According to ML-HSE06+SOC, the Ga0.5Al0.5As/AlAs heterojunction, coherently strained to (001)-oriented AlAs0.875Sb0.125 has an estimated second layer's gap of 1.89 eV.
According to ML-HSE06+SOC, the Ge/InP heterojunction, coherently strained to (001)-oriented GaAs has an estimated second layer's gap of 1.42 eV.
At the ML-HSE06+SOC level, the Hg0.1875Zn0.8125S0.75Te0.25/AlP0.0625As0.9375 heterojunction, coherently strained to (001)-oriented GaAs shows an estimated second layer's gap of 2.01 eV.
At the ML-HSE06+SOC level, the In0.0625Al0.75Ga0.1875Sb/In0.8125Al0.1875As0.0625P0.9375 heterojunction, coherently strained to (001)-oriented InP shows an estimated second layer's gap of 1.61 eV.
At the ML-HSE06+SOC level, the In0.375Ga0.625As0.75P0.25/Cd0.4375Mg0.5625S0.4375Se0.5625 heterojunction, coherently strained to (001)-oriented InP shows an estimated second layer's gap of 2.71 eV.
According to ML-HSE06+SOC, the CdS/HgTe0.1875Se0.8125 heterojunction, coherently strained to (001)-oriented GaAs has an estimated second layer's gap of 0.170 eV.
At the ML-HSE06+SOC level, Al0.5625Ga0.4375As/In0.375Ga0.625P on GaAs(001) shows an estimated second layer's gap of 1.96 eV.
At the ML-HSE06+SOC level, In0.3125Ga0.6875P/AlAs on In0.25Ga0.75As(001) shows an estimated second layer's gap of 1.83 eV.